ML-r2SCAN+rVV10 and HSE06 gives C4H12F2FeS4 in P21/c, No. 14 a high-frequency dielectric constant of 3.0.

ML-DFT-HSE06 gives the (321) face of strontium monotelluride in Pm-3m, No. 221 (from the bulk band edges) a VBM depth below vacuum of 4.1 eV.

an ML model of a learned potential gives amorphous Si41Mg32Al27 oxide a density of 2.6 g/cm3.

ML-r2SCAN+rVV10 predicts that Sm16WZn7As32 in I-42m, No. 121 has a compression modulus of 81 GPa.

ML-DFT-r2SCAN gives HfZn2Ga5 in C2/m a Drude plasma frequency of 5.6 eV.

ML-DFT-r2SCAN gives Cu5Au in P-62m an enthalpy of formation of 0.0 eV atom⁻¹.

ML-DFT-HSE06 predicts that Au2Ga2SeS3 in C2 has a predicted VBM–CBM gap of 2.4 eV.

ML-DFT-HSE06 predicts that a Ga vacancy (VGa) in GaAl3Te6 in P1, No. 1 (remark: further charges may be stable) has a (+/0) level relative to the valence band maximum of 0.3 eV.

ML-r2SCANh gives Ta2Ni2WS5O5 in Pnma, No. 62 (remark: without LO-TO splitting) a top zone-centre optical mode of 844 cm^-1.

ML-r2SCAN+D4 predicts that the (001) face of InSb7Te12 in C2/m, No. 12 has a VBM depth below vacuum of 5.0 eV.

ML-r2SCAN with HSE06 band edges gives Y on S's site in Y2(SO4)3 in Pbcn (remark: further charges may be stable) a (0/−) level relative to the valence band maximum of 2.8 eV.

ML-r2SCAN with HSE06 band edges predicts that NiGe/BP (001) (remark: this method failed a lab check) has an electron barrier height of 1.2 eV.

ML-RPBE predicts that the (221) surface of Sc2SiSe in Cmcm has an E_ads(N) from RPBE of -0.9 eV.

ML-DFT-r2SCAN gives CoSiAgSnGe3S12 in Imma, No. 74 an effective mass of holes of 1.6 m_0.

ML-DFT-r2SCAN predicts that TiAl/BP (110) has an interfacial energy of 0.8 J m-2.

ML-r2SCAN+rVV10 with HSE06 band edges predicts that the SrTiO3 (100)/CuInS2 (110) heterojunction has a valence band step from the substrate to the film of -1.9 eV.